ML-r2SCAN+rVV10 gives glassy W-Si-O (cation ratio W:Si = 70:30) (remark: a learned potential made the glass) a density (d) of 4.60 g/cm³.

ML-BEEF-vdW, on RPBE's structures gives the (113) surface of KSrVO4 in P212121 a BEEF-vdW nitrogen adsorption energy E_ads of 2.31 eV.

ML-r2SCAN+U gives Ca4V2O9 in R32 a ΔE_f of -3.01 eV atom⁻¹.

ML-r2SCAN+rVV10 gives tetragonal IrO2(100) grown on tetragonal ZrO2(001) (remark: this method failed a lab check) a work of separation per unit area of 2.71 J m⁻².